Machine-learning estimates, not calculations

| Compound | Case | Functional | Remark | Result |
|---|---|---|---|---|
| wurtzite GaN | S replacing a N atom paired with an extra, interstitial C atom | ML-estimated HSE06 | shallow levels aren't counted | ε(+2/+1) above the valence band maximum 1.12 eV |
| 4H-SiC | Se-on-Si substitution immediately neighbouring the Mg-on-Si substitution | ML-estimated HSE06 | - | binding energy with pair and constituents neutral 4.31 eV |